Zr5Ge6Pb9O25 (space group P4/nmm, No. 129)
functional: ML-HSE06
ε∞: 5.7